Machine-learning estimates, not calculations

Calculations on the vacancy-Li pair (V$_{\mathrm{Hf}}$–Li$_{\mathrm{Hf}}$) in monoclinic HfO$_{2}$ (space group P2$_{1}$/c, monoclinic) with ML-estimated HSE06 yield a binding energy (positive if they attract) (between neutral defects) of 1.35 eV. Calculations on the Nb-Nb pair (Nb$_{\mathrm{Mo}}$–Nb$_{\mathrm{Mo}}$) in 2H-MoS$_{2}$ with estimated HSE06 yield a binding energy (positive if they attract) (Nb_Mo(-1) + Nb_Mo(-1) → Nb_Mo–Nb_Mo(-2)) of -0.53 eV.